Approximate values from a learned model for possibly hypothetical materials (not calculations)

formula	space group	method	result
Cs2CaEuSb2	P-4m2	ML-r2SCAN+rVV10	ρ 4.45 g/cm3
MgFe2Si4O12	No. 5	ML-r2SCAN+U	vm 4.93 km s⁻¹